Machine-learning estimates, not calculations

When P63/mcm Ti5Si3(10-11) on P-4m2 Si3Ge(112) [diamond structure (110)] is calculated with ML-estimated r2SCAN+rVV10 (remark: this method failed a lab check: work of separation), the ideal work of separation (W_sep) is 3.15 J m-2.
We ran ML-estimated r2SCAN+rVV10 on CsCl-type TbZn(110) covered by Chevrel-phase Mo3Te4(10-11) and found that its ideal work of separation (W_sep) is 1.92 J m-2.